Learned estimates of DFT results for materials that may not exist:

ML-r²SCAN+rVV10 run on LaS (100)/Sc2Te3 (001) interface (remark: this method failed a lab check) finished: work of separation = 1.0 J/m²